* Ba$_{3}$HfTa$_{4}$O$_{15}$ (space group Pc): ML-r²SCAN effective mass of electrons 0.90 m₀
* La$_{3}$TiZn$_{2}$Ge$_{6}$ (space group Fmm2): ML-r²SCAN predicted E$_{gap}$ 0.00 eV
* Mn$_{7}$Ti$_{2}$I$_{14}$ (space group R32): ML-r2SCAN+U+rVV10 modulus of elasticity in shear 10.9 GPa
* Al$_{9}$Ni$_{4}$B$_{3}$ (space group I4/mmm): ML-r²SCAN (remark: without LO-TO splitting) highest phonon wavenumber at q = 0 (without LO–TO splitting) 781 cm-1
* SrV2O6 (space group Pnma): ML-r2SCAN+U formation energy per atom -2.71 eV/atom
* ZrCr$_{2}$/ZnTe(001) Schottky junction: ML-r2SCAN with HSE06 band edges (remark: this method failed a lab check) n-SBH 1.17 eV
* Li(110) deposited on PbWO$_{4}$(101): ML-r2SCAN+rVV10 with HSE06 band edges n-SBH 0.84 eV
* Tc$_{5}$Ga$_{3}$Ge$_{2}$ (space group Cmcm): ML-r2SCAN, quasi-harmonic to first order mean linear thermal expansion coefficient at room temperature from r2SCAN 9.3 ppm/°C